Ba$_{2}$PbO$_{4}$ (Pbam) by ML-DFT-r2SCAN (remark: without LO-TO splitting) → highest optical phonon frequency at Γ 497 cm-1
Ba2Rb3Te6U (Cmm2), neutral Te vacancy (V_Te), tellurium-rich environment by ML-r²SCAN+rVV10 → defect formation enthalpy ΔH$_{f}$ 1.92 eV
RhRuGa2 (Fm-3m) by ML-DFT-r2SCAN → compression modulus 224 GPa
Cr3Ag on amorphous HfO2 by ML-DFT-r2SCAN (remark: a learned potential made the glass; this method failed a lab check) → effective work function 3.85 eV
Ba2AgSb (Fm-3m), (111) surface by ML-r²SCAN+rVV10 → ionisation energy 2.64 eV
a-TiO$_{2}$-Al$_{2}$O$_{3}$-Y$_{2}$O$_{3}$ (molar ratio 81.7:16:2.4) by ML-r²SCAN+rVV10 (remark: a learned potential made the glass) → Young's modulus 134 GPa
1L-ZrNCl on a Pd(100) electrode by ML-r²SCAN+rVV10 → rigid work of separation 0.57 J/m2
YIn$_{7}$N$_{8}$ (Cm) by ML-DFT-r2SCAN → hole effective mass 1.61 m₀
ScIn$_{3}$CuAs$_{2}$Pt$_{2}$ (Cm) by ML-DFT-r2SCAN → estimated bandgap 0.00 eV
alpha-Cr, isolated Zn solute atom by ML-DFT-r2SCAN → solution energy E$_{sol}$ (elemental solute reference) 0.48 eV
AgAsRhAuO$_{6}$ (P-1) by ML-r²SCAN+rVV10 → G-modulus 27.7 GPa
fcc Zr, isolated Si solute atom by ML-DFT-r2SCAN → solution energy E$_{sol}$ (elemental solute reference) -0.94 eV
Ce$_{3}$Ta$_{2}$N$_{6}$ (I4/mmm), (110) facet by an ML model of the study of adsorption in HSE06+D4 (starting from r²SCAN's structures) → ΔE$_{ads}$(OH) at the HSE06-D4 level -2.38 eV
Ba$_{3}$Ni gate on a-HfSiO$_{4}$ by ML-DFT-r2SCAN (remark: a learned potential made the glass) → unrelaxed work of adhesion 2.36 J/m2
ZnGa$_{2}$S$_{4}$ (Imma), Sm$_{\mathrm{Ga}}$, at the chemical potential limit most favorable to the defect by ML-r²SCAN with HSE06 band edges (remark: further charges may be stable) → formation energy with the Fermi level at midgap 1.33 eV
Al0.9375Ga0.0625As0.875P0.125/Ge on Cd0.9375Mg0.0625S(110) by ML-HSE06 + SOC (remark: this method failed a lab check) → valence band offset ΔE$_{v}$ (positive if lower in Ge) -1.18 eV
Ru$_{3}$Ni (P6$_{3}$/mmc), (10-10) facet by ML-DFT-r2SCAN → surface energy σ 2.57 J/m2
CdCN$_{3}$H$_{6}$I$_{3}$ (Cc), V$_{\mathrm{N}}^{×}$, nitrogen-rich environment by ML-DFT-r2SCAN → defect formation enthalpy ΔH$_{f}$ 2.64 eV
Ti$_{3}$CrRh$_{12}$ (P4/mmm) by ML-DFT-r2SCAN → E$_{f}$ -0.54 eV atom⁻¹
LiNi$_{2}$P$_{3}$O$_{10}$ (P2$_{1}$/m) by ML-r²SCAN+U → G-modulus 58 GPa
film of As$_{2}$Te$_{3}$(100) (C2/m) on SrS(100) (Fm-3m) by ML-r²SCAN+rVV10 (remark: this method failed a lab check) → work per unit area to separate the interface into two free surfaces 0.30 J/m2
RbLiTiS$_{3}$ (C2/c) by ML-DFT-r2SCAN → estimated bandgap 1.41 eV
Ni5AuSe8 (F-43m) by ML-DFT-r2SCAN → plasma frequency 2.86 eV
RuSi$_{15}$C$_{16}$ (P3m1) by ML-DFT-r2SCAN → compression modulus 230 GPa